About these data: all values are estimated by a machine-learned model of the named method and are neither calculated nor measured. Some random noise has been added.

The surrogate DFT (r2SCAN) result for the work of separation after relaxation of the Pd(111)/ZrO2(101) (tetragonal zirconia type) stack with 0.29 ML of C between the layers (remark: not checked against measurements) is 0.9 J/m².
Here the energy of segregation (dopant at the optimal interface site minus dopant in the semiconductor) for the Al_i defect at an interface site in the Ru/Si(110) stack (remark: an idealized interface) is given by surrogate DFT (r2SCAN) as -2.4 eV.
The surrogate hybrid DFT (HSE06) functional places the interstitial trapping energy for interstitial F bound to a vacancy with three In on neighbouring lattice sites in silicon-I (remark: all defects neutral) at 2.25 eV.
The surrogate hybrid DFT (HSE06) prediction for the complex binding energy (positive if bound) for neutral pair from neutral constituents of a missing Ge atom adjacent to an As dopant on a Ge site in α-quartz GeO$_2$ is 4.6 eV.
With exchange and correlation described by surrogate hybrid DFT (HSE06), the binding energy (positive if they attract) (between neutral defects) for a molybdenum–chlorine defect pair (Mo(i)–Cl(As)) in zinc blende gallium monoarsenide is 0.22 eV.
For reference, the surrogate DFT (r2SCAN) segregation energy for one P atom in place of a host Ge atom sitting between the Y3Si5 film and the Ge(001) surface (remark: an idealized interface) is -1.6 eV.
The surrogate r2SCAN+rVV10 prediction for the work of separation (relaxed, with the impurity staying on whichever surface gives the lower energy) of an interface holding S at a dose of 5.9e14 cm^-2 between Sb(0001) and CuAl2-type W2B(101) (remark: this method has passed no lab check, and failed one on pairs that react) is about 0.80 J/m².
Using surrogate hybrid DFT (HSE06), we find that the association energy (neutral defects, positive = bound) for the Re$_\text{In}$-B$_\text{In}$ complex in bixbyite In$_{2}$O$_{3}$ is 0.6 eV.
For the Sc interstitial sitting between the CoSi film and the Ge(001) surface (remark: an idealized interface), the surrogate DFT (r2SCAN) segregation energy (final minus initial energy as the dopant leaves the semiconductor interior for the best interface site) is about -2.5 eV.
Q: What is the surrogate hybrid DFT (HSE06) pairing energy for neutral pair from neutral constituents (energy cost of separating the pair) for phosphorus substituting for germanium next to a vanadium interstitial in zinc-blende Si0.5Ge0.5 (alloy in an ordered configuration)? A: 0.6 eV.
Note on Ga on Si's site next to interstitial Li in zinc-blende SiGe (F-43m, an ordered alloy): pairing energy for neutral defects (positive = bound) with surrogate hybrid DFT (HSE06) is 1.6 eV.
When the C interstitial attached to a vacant site bordered by three In in substitutional positions in diamond-cubic Ge (Fd-3m) is treated with surrogate hybrid DFT (HSE06), the interstitial trapping energy (energy before capture minus energy after, neutral charge states throughout) is about 4.3 eV.
Surrogate DFT (r2SCAN) | substitutional In on the Ge site at the interface of Pd2Si on Ge(111) (remark: an idealized interface) | dopant segregation energy | -1.47 eV
This section concerns the palladium-tellurium pair (Pd_i–Te_Sb) in gallium antimonide-I, whose binding energy (positive if they attract) (between neutral defects) in surrogate hybrid DFT (HSE06) is -0.03 eV.
The short answer is that the surrogate hybrid DFT (HSE06) E_bind (neutral pair from neutral constituents, energy released on pairing) for Br at the Ge position adjacent to a Fe interstitial defect (Br_Ge–Fe_i) in zinc-blende Si0.5Ge0.5 (atomically ordered alloy) is 1.49 eV.
